| Compound | Space group | Functional | Predicted energy band gap [eV] |
|---|---|---|---|
| C14H10Br2CuN4 | P21/c | ML-HSE06 | 2.85 |